Crystal & Method & Remark & Ideal work of separation [J/m2] \\
\hline
BiOI (001) [P4/nmm]/CsAgO (100) [I4/m] stack & ML-r²SCAN+rVV10 & this method failed a lab check & 0.19 \\
Ta2C (10-10) [P-3m1]/Cu2CdSiS4 (110) [Pmn21] stack & ML-r²SCAN+rVV10 & this method failed a lab check & 2.62 \\
CuAlO2 (01-12) [R-3m]/SiTe2 (01-11) [P-3m1] stack & ML-r²SCAN+rVV10 & this method failed a lab check & 0.53 \\
Cmcm YGe(010) on Ccce AuSn4(010) & ML-r²SCAN+rVV10 & this method failed a lab check & 1.61 \\
P63/mmc Zr(0001) on Pm-3m Na3OCl(100) & ML-r²SCAN+rVV10 & this method failed a lab check & 1.95 \\
Au (111) [Fm-3m]/CuGaSe2 (110) [I-42d] stack & ML-r²SCAN+rVV10 & this method failed a lab check & 0.97 \\
ZrSiO4 (100) [I41/amd]/AcOBr (001) [P4/nmm] stack & ML-r²SCAN+rVV10 & this method failed a lab check & 0.48 \\
Fd-3m SrPd2(100) on Fm-3m ZrO2(111), fit 3 & ML-r²SCAN+rVV10 & this method failed a lab check & 1.03 \\
V2GaC (0001) [P63/mmc]/Ta3N5 (001) [Cmcm] stack & ML-r²SCAN+rVV10 & this method failed a lab check & 3.78 \\
PrMg (110) [Pm-3m]/Cu2ZnSnS4 (100) [I-4] stack & ML-r²SCAN+rVV10 & this method failed a lab check & 2.69 \\
BaZnF4 (110) [Cmc21]/Al4C3 (0001) [R-3m] stack & ML-r²SCAN+rVV10 & this method failed a lab check & 0.92 \\
F-43m InP(110) on P21/c SrNb2O6(010) & ML-r²SCAN+rVV10 & this method failed a lab check & 0.57 \\
YSe (100) [Fm-3m]/PtS (101) [P42/mmc] stack & ML-r²SCAN+rVV10 & this method failed a lab check & 1.92 \\
Re (0001) [P63/mmc]/InVO4 (112) [Cmcm] stack & ML-r²SCAN+rVV10 & this method failed a lab check & 1.96 \\
IrP3 (100) [Im-3]/LaSeF (10-14) [P63/mmc] stack, fit 2 & ML-r²SCAN+rVV10 & this method failed a lab check & 0.94 \\
HfS3 (001) [P21/m]/SrZrO3 (100) [Pm-3m] stack, fit 4 & ML-r²SCAN+rVV10 & this method failed a lab check & 0.46 \\
ScAl3 (100) [Pm-3m]/Si3Ge (112) [P-4m2] [diamond structure (110)] stack & ML-r²SCAN+rVV10 & this method failed a lab check & 2.20 \\
P63/mmc MgMoN2(10-12) on Fm-3m MnS(100) & ML-r²SCAN+rVV10 & this method failed a lab check & 1.38 \\
Mo3Ge (100) [Pm-3n]/ZrO2 (101) [P42/nmc] stack & ML-r²SCAN+rVV10 & this method failed a lab check & 1.87 \\
K3OI (100) [Pm-3m]/Bi2O2Te (112) [I4/mmm] stack & ML-r²SCAN+rVV10 & this method failed a lab check & 1.25 \\
RbCl (100) [Fm-3m]/SrCu2O2 (100) [I41/amd] stack & ML-r²SCAN+rVV10 & this method failed a lab check & 0.53 \\
MoP (10-11) [P-6m2]/Li2S (111) [Fm-3m] stack & ML-r²SCAN+rVV10 & this method failed a lab check & 0.88 \\
MoO2 (010) [P21/c]/BaO2 (110) [I4/mmm] stack, fit 4 & ML-r²SCAN+rVV10 & this method failed a lab check & 0.51 \\
P-3m1 CaO2H2(0001) on I4/mmm Ca4As2O(001) & ML-r²SCAN+rVV10 & this method failed a lab check & 0.74 \\